compound & theory & remark & work of separation [J/m2] \\
\hline
C49 ZrSi$_{2}$ (021) covered by cubic CaO (100), fit 2 & ML-r2SCAN+rVV10 & this method failed a lab check & 0.91 \\
cubic Mg$_{2}$Ge (111) covered by tetragonal YSi$_{2}$ (103) & ML-r2SCAN+rVV10 & this method failed a lab check & 0.90 \\